{"formula": "Rh(111) on TiSi2(111) (C49 structure)", "xc": "ML-r2SCAN+rVV10", "remark": "this method failed a lab check", "work of interfacial separation per unit area [J/m²]": 4.64}
{"formula": "K(110) on TiSi2(111) (C54 structure)", "xc": "ML-r2SCAN+rVV10", "remark": "this method failed a lab check", "work of interfacial separation per unit area [J/m²]": 1.00}
{"formula": "Cu3Au(111) bonded to WB(112) (α-MoB type)", "xc": "ML-r2SCAN+rVV10", "remark": "this method failed a lab check", "work of interfacial separation per unit area [J/m²]": 3.17}
{"formula": "Li(110) bonded to Si-terminated CoSi(111) (FeSi type)", "xc": "ML-r2SCAN+rVV10", "remark": "this method failed a lab check", "work of interfacial separation per unit area [J/m²]": 2.49}
{"formula": "Rh(111) bonded to MgTiO3(10−14) (ilmenite type)", "xc": "ML-r2SCAN+rVV10", "remark": "this method failed a lab check", "work of interfacial separation per unit area [J/m²]": 1.26}
{"formula": "Ru(0001) bonded to ZrSi(210) (FeB type)", "xc": "ML-r2SCAN+rVV10", "remark": "this method failed a lab check", "work of interfacial separation per unit area [J/m²]": 4.24}
{"formula": "Pt(111) bonded to TaN-terminated TaN(11−21) (ε-TaN structure)", "xc": "ML-r2SCAN+rVV10", "remark": "this method failed a lab check", "work of interfacial separation per unit area [J/m²]": 3.92}
{"formula": "Sb(0001) on BaO-ended BaSnO3(001) (cubic perovskite structure)", "xc": "ML-r2SCAN+rVV10", "remark": "this method failed a lab check", "work of interfacial separation per unit area [J/m²]": 0.35}
{"formula": "TiAl(101) bonded to TiC(001) (rock salt type)", "xc": "ML-r2SCAN+rVV10", "remark": "this method failed a lab check", "work of interfacial separation per unit area [J/m²]": 3.03}
{"formula": "Sb(0001) bonded to NiSi(210) (MnP type)", "xc": "ML-r2SCAN+rVV10", "remark": "this method failed a lab check", "work of interfacial separation per unit area [J/m²]": 1.09}
{"formula": "Mo(110) on TiC(110) (rock salt structure)", "xc": "ML-r2SCAN+rVV10", "remark": "this method failed a lab check", "work of interfacial separation per unit area [J/m²]": 5.43}
{"formula": "Sb(0001) bonded to PbWO4(101) (scheelite type)", "xc": "ML-r2SCAN+rVV10", "remark": "this method failed a lab check", "work of interfacial separation per unit area [J/m²]": 0.25}
{"formula": "AgMg(110) bonded to LaScO3(001) (orthorhombic perovskite type)", "xc": "ML-r2SCAN+rVV10", "remark": "this method failed a lab check", "work of interfacial separation per unit area [J/m²]": 1.23}
{"formula": "Co(0001) bonded to N-terminated MoN(11−20) (δ-MoN type)", "xc": "ML-r2SCAN+rVV10", "remark": "this method failed a lab check", "work of interfacial separation per unit area [J/m²]": 2.40}
{"formula": "CoAl(110) bonded to In2O3(11−20) (corundum structure)", "xc": "ML-r2SCAN+rVV10", "remark": "this method failed a lab check", "work of interfacial separation per unit area [J/m²]": 2.30}
{"formula": "CoAl(110) on Mo-ended MoC(0001) (tungsten carbide structure)", "xc": "ML-r2SCAN+rVV10", "remark": "this method failed a lab check", "work of interfacial separation per unit area [J/m²]": 4.58}
{"formula": "Ag(001) bonded to Si-terminated CoSi(111) (FeSi type)", "xc": "ML-r2SCAN+rVV10", "remark": "this method failed a lab check", "work of interfacial separation per unit area [J/m²]": 2.29}
{"formula": "Sr(111) bonded to HfSiO4(101) (zircon type)", "xc": "ML-r2SCAN+rVV10", "remark": "this method failed a lab check", "work of interfacial separation per unit area [J/m²]": 1.46}
{"formula": "Os(0001) bonded to Li2SiO3(100) (lithium metasilicate type)", "xc": "ML-r2SCAN+rVV10", "remark": "this method failed a lab check", "work of interfacial separation per unit area [J/m²]": 0.57}
{"formula": "Cu(001) on MgGa2O4(001) (spinel structure)", "xc": "ML-r2SCAN+rVV10", "remark": "this method failed a lab check", "work of interfacial separation per unit area [J/m²]": 0.93}
{"formula": "Ni(111) bonded to Ta2C(01−12) (anti-CdI2 type)", "xc": "ML-r2SCAN+rVV10", "remark": "this method failed a lab check", "work of interfacial separation per unit area [J/m²]": 4.17}
{"formula": "Cu3Au(111) bonded to WO3(010) (monoclinic tungsten trioxide type)", "xc": "ML-r2SCAN+rVV10", "remark": "this method failed a lab check", "work of interfacial separation per unit area [J/m²]": 0.67}
{"formula": "Ni(111) bonded to AlN(11−20) (wurtzite type)", "xc": "ML-r2SCAN+rVV10", "remark": "this method failed a lab check", "work of interfacial separation per unit area [J/m²]": 2.28}
{"formula": "Sb(0001) bonded to Ti-terminated Ti5Si3(0001) (Mn5Si3 type)", "xc": "ML-r2SCAN+rVV10", "remark": "this method failed a lab check", "work of interfacial separation per unit area [J/m²]": 1.94}
{"formula": "Bi(0001) on OsO2(101) (rutile structure)", "xc": "ML-r2SCAN+rVV10", "remark": "this method failed a lab check", "work of interfacial separation per unit area [J/m²]": 0.78}
{"formula": "V(110) bonded to Li2O(111) (antifluorite type)", "xc": "ML-r2SCAN+rVV10", "remark": "this method failed a lab check", "work of interfacial separation per unit area [J/m²]": 0.81}
{"formula": "Al3Sc(111) bonded to YF3(111) (β-YF3 type)", "xc": "ML-r2SCAN+rVV10", "remark": "this method failed a lab check", "work of interfacial separation per unit area [J/m²]": 0.66}
{"formula": "Zn(0001) bonded to TaSi2(0001) (C40 type)", "xc": "ML-r2SCAN+rVV10", "remark": "this method failed a lab check", "work of interfacial separation per unit area [J/m²]": 2.34}
{"formula": "Cr(110) bonded to TiSi(110) (FeB type)", "xc": "ML-r2SCAN+rVV10", "remark": "this method failed a lab check", "work of interfacial separation per unit area [J/m²]": 3.51}
{"formula": "Os(0001) bonded to BeO(10−10) (wurtzite type)", "xc": "ML-r2SCAN+rVV10", "remark": "this method failed a lab check", "work of interfacial separation per unit area [J/m²]": 0.86}
{"formula": "Ir(001) bonded to YF3(001) (β-YF3 type)", "xc": "ML-r2SCAN+rVV10", "remark": "this method failed a lab check", "work of interfacial separation per unit area [J/m²]": 0.82}
{"formula": "Pd(001) bonded to NaF(110) (rock salt type)", "xc": "ML-r2SCAN+rVV10", "remark": "this method failed a lab check", "work of interfacial separation per unit area [J/m²]": 0.69}